# Neural-network predictions (not calculations)

Compound & Space group & System & Theory & Remark & Result \\
\hline
CaMnO2 & P-421m & - & ML-r2SCAN+U & - & valence-band hole effective mass 4.1 m_0 \\
Fm-3m LuN(100) on Pnnm InS(010) & - & - & ML-r2SCAN+rVV10 & this method failed a lab check & interfacial work of separation 0.78 J m-2 \\
PmTi2Mn4S10 & P-1 & - & ML-r2SCAN and r2SCAN+rVV10 & - & static relative permittivity 29.3 \\
molybdenum ditelluride & P-6m2 & substitutional Fe impurity at the Mo site (Fe_{Mo}) & ML-DD-RSH-CAM & further charges may be stable & acceptor ionization energy (−/0) 0.66 eV \\
SrCu2NiC & P4/nmm & - & ML-r2SCAN meta-GGA & - & estimated band gap 0.00 eV \\
ScTiW2C4 & P4/mmm & - & ML-r2SCAN meta-GGA & - & estimated band gap 0.00 eV \\
Na6WS2O12 & C2/c & at 300 K & ML-r2SCAN meta-GGA & - & lattice thermal conductivity κl in the absence of isotopic disorder 0.90 W/(m K) \\
silicon zirconium oxide glass (Si0.63Zr0.37O2) & - & - & ML-r2SCAN with HSE06's shift & a learned potential made the glass; this method failed a lab check & estimated Tauc gap 5.77 eV \\
Tb3ONSe2 & C2/m & substitutional F impurity at the O site (F_{O}), in the growth that favours it most & ML-r2SCAN with HSE06 band edges & further charges may be stable & formation energy ΔEf with the Fermi level at the center of the bandgap -1.00 eV \\
Hg2SeS4 & C2 & - & ML-r2SCAN, averaged at 300 K, over all directions & - & average hole effective mass 1.15 m_0 \\
Ti6S5 & C2/m & - & ML-r2SCAN+rVV10 & - & Drude plasma energy ħΩ_p 2.11 eV \\
Hf3Ti3Al4Ga4 & I4/mmm & - & ML-r2SCAN meta-GGA & - & K0 122 GPa \\
BaSr3Yb4Bi4 & Pm-3 & - & ML-r2SCAN+rVV10 & - & E_f -0.95 eV atom⁻¹ \\
WRu3 & I4/mmm & (110)-oriented surface & ML-RPBE & - & RPBE-calculated adsorption energy E_ads for CH3 0.41 eV \\
Zr8Ta7NbAl8O48 & P-1 & - & ML-HSE06 hybrid DFT & - & estimated band gap 4.79 eV \\
Cmce P(010) on P63mc ZnS(10-10) [4H polytype], fit 3 & - & - & ML-r2SCAN+rVV10 with HSE06 band edges & - & valence-band edge of P above that of ZnS 1.62 eV \\